Estimated by a model fitted to DFT

surrogate r2SCAN+rVV10 gives a tetragonal NbAs(103)/AlB2-type YbSi₂(112̄1) junction a work of separation of 1.7 J/m².

surrogate r2SCAN+rVV10 predicts that Fm-3m Pt(111) on F-43m InSb(100) (remark: this method failed a lab check: work of separation) has a work of separation of 2.5 J/m².

surrogate r2SCAN+rVV10 gives a tetragonal FeNi(001)/hexagonal PdTe(101̄1) junction a work of separation of 2.5 J/m².

surrogate r2SCAN+rVV10 gives a cubic BAs(110)/double perovskite Ca₃WO₆(101̄) junction a work of separation of 1.4 J/m².

surrogate r2SCAN+rVV10 predicts that a monoclinic Co₂Al₉(011)/monoclinic BaBiO₃(001) junction (remark: this method failed a lab check: work of separation) has a work of separation of 2.8 J/m².

surrogate r2SCAN+rVV10 predicts that a kagome CoSn(0001)/orthorhombic MoP₂(010) junction has a work of separation of 2.7 J/m².

surrogate r2SCAN+rVV10 predicts that a rhombohedral Bi₂Te₃(0001)/cubic SrMnO₃(100) junction has a work of separation of 0.6 J/m².

surrogate r2SCAN+rVV10 predicts that a kagome CoSn(101̄0)/tetragonal LaOF(001) junction (remark: this method failed a lab check: work of separation) has a work of separation of 1 J/m².

surrogate r2SCAN+rVV10 gives a rhombohedral RbLaO₂(101̄4)/tetragonal ZrO₂(100) junction a work of separation of 1.6 J/m².

surrogate r2SCAN+rVV10 predicts that a CsCl-type NdHg(100)/hexagonal VB₂(101̄1) junction has a work of separation of 2.9 J/m².

surrogate r2SCAN+rVV10 predicts that a cubic SrZrO₃(110)/orthorhombic SrHfO₃(001) junction has a work of separation of 3.2 J/m².

surrogate r2SCAN+rVV10 gives a trigonal Ti₃O(101̄0)/trigonal CaSb₂O₆(112̄0) junction (remark: this method failed a lab check: work of separation) a work of separation of 4.8 J/m².

surrogate r2SCAN+rVV10 predicts that P-4m2 Ga2AsP(100) [zincblende (110)] on Fm-3m SnTe(110) has a work of separation of 0.5 J/m².

surrogate r2SCAN+rVV10 predicts that P63/mmc Ti2InN(0001) on F-43m ZnTe(110) (remark: this method failed a lab check: work of separation) has a work of separation of 2.3 J/m².

surrogate r2SCAN+rVV10 gives a cubic Si(111)/cubic SnTe(100) junction a work of separation of 1.7 J/m².

surrogate r2SCAN+rVV10 gives a cubic RuAl(110)/cubic HfC(100) junction a work of separation of 3.1 J/m².

surrogate r2SCAN+rVV10 gives a cubic BaNbO₃(100)/rhombohedral LiRhO₂(101̄4) junction (remark: this method failed a lab check: work of separation) a work of separation of 2.7 J/m².

surrogate r2SCAN+rVV10 predicts that the interface between Sr(111) and La-terminated X1 oxyorthosilicate-structured La₂SiO₅(010) (remark: this method failed a lab check: a work of adhesion's change between two substrates) has a work of separation of 0.8 J/m².

surrogate r2SCAN+rVV10 gives a β-Ta₂N(101̄0)/rhombohedral RbDyS₂(101̄4) junction (remark: this method failed a lab check: work of separation) a work of separation of 1.7 J/m².

surrogate r2SCAN+rVV10 gives a D0a TaNi₃(010)/L21 Co₂FeAl(110) junction a work of separation of 4.4 J/m².

surrogate r2SCAN+rVV10 gives Fm-3m PbSe(100) on Cmcm CaSO4(010) a work of separation of 0.3 J/m².

surrogate r2SCAN+rVV10 gives a hexagonal LaCu₂(0001)/hexagonal Cr₂AlC(0001) junction a work of separation of 3.7 J/m².

surrogate r2SCAN+rVV10 gives a monoclinic Ni₃Sn₄(201̄)/TaN(101̄1) (P6̄m2) junction a work of separation of 3.5 J/m².

surrogate r2SCAN+rVV10 gives a tetragonal CsAgO(110)/monoclinic YTaO₄(001) junction a work of separation of 0.5 J/m².